Estimates for ideal, clean interfaces

## CdSe (110) (F-43m) covered by RbSmS$_2$ (10-14) (R-3m)
ML-estimated r²SCAN+rVV10 results
work of separation: 0.58 J/m²

## Hf (0001) on BiOCl (001)
ML-estimated r²SCAN+rVV10 results
remark: this method failed a lab check: a work of adhesion's change between two substrates
work of separation: 1.76 J/m²

## LiNbO$_2$ (0001) (P6$_3$/mmc) covered by W (110) (Pm-3n)
ML-estimated r²SCAN+rVV10 results
remark: this method failed a lab check: work of separation
work of separation: 1.3 J/m²

## Ga$_2$O$_3$ (100) (C2/m) covered by NdGa$_2$ (10-12) (P6/mmm)
ML-estimated r²SCAN+rVV10 results
remark: this method failed a lab check: work of separation
work of separation: 1.31 J/m²